# Approximate values from a learned model for known or invented materials

With ML-r2SCAN meta-GGA, we obtain for Ca3Sm3Zn36Ga3Rh2 in Pnma a reflectivity at the dip of 60.0 %.
With ML-r2SCAN meta-GGA, we obtain for LaRhAl in Cmcm a reflectivity at the dip of 44.6 %.
Calculations on LaIr4Ga6 in P-6m2 with ML-r2SCAN+rVV10 yield a reflectivity at the dip of 51.3 %.
Calculations on Sc2Au2Sn in P4/mbm with ML-r2SCAN meta-GGA yield a reflectivity at the dip of 54.4 %.
Calculations on La4Y3PuMg4Te4 in P-1 with ML-r2SCAN meta-GGA yield a reflectivity at the dip of 37.3 %.
Calculations on InSn2Ga in P4/mmm with ML-r2SCAN meta-GGA yield a reflectivity at the dip of 81.0 %.
Calculations on Ca4CoSiNi2 in Cm with ML-r2SCAN meta-GGA yield a reflectivity at the dip of 45.3 %.
With ML-r2SCAN meta-GGA, we obtain for Mg3GaN in Pm-3m a reflectivity at the dip of 23.9 %.
With ML-r2SCAN meta-GGA, we obtain for Mn2CoB2 in Cmmm a reflectivity at the dip of 46.4 %.
Calculations on ZrFe10Ge2Ir3Ru in Pnma with ML-r2SCAN meta-GGA yield a reflectivity at the dip of 51.9 %.
With ML-r2SCAN meta-GGA, we obtain for Rh4InSe2 in Cmcm a reflectivity at the dip of 50.1 %.
Calculations on Hf8Sc4Sb3Te6P3 in R3m with ML-r2SCAN meta-GGA yield a reflectivity at the dip of 38.8 %.
Calculations on TiNbVSn in P4/nmm with ML-r2SCAN meta-GGA yield a reflectivity at the dip of 50.1 %.
Calculations on Ba2Ir2InSi in P4mm with ML-r2SCAN+rVV10 yield a reflectivity at the dip of 33.2 %.
With ML-r2SCAN meta-GGA, we obtain for TiAlAuGa in F-43m a reflectivity at the dip of 43.6 %.
With ML-r2SCAN meta-GGA, we obtain for ZrTaRh6 in I4/m a reflectivity at the dip of 57.2 %.